Estimates for ideal, clean interfaces

Task: estimate the ML-r2SCAN+rVV10 result for LaOF(101) covered by SrNb₄O₆(001) (remark: this method failed a lab check: work of separation).
Answer: work of interfacial separation 1 J/m²

Task: estimate the ML-r2SCAN+rVV10 result for SrBiO₃(011) covered by AlN(101̄0).
Answer: work of interfacial separation 2.37 J/m²

Task: estimate the ML-r2SCAN+rVV10 result for Ba₅Ta₄O₁₅(0001) covered by Bi(0001) (remark: this method failed a lab check: work of separation).
Answer: work of interfacial separation 0.31 J/m²

Task: estimate the ML-r2SCAN+rVV10 result for P42/mnm V8N(110) on R-3m CuGaO2(01-12) (remark: this method failed a lab check: work of separation).
Answer: work of interfacial separation 2.82 J/m²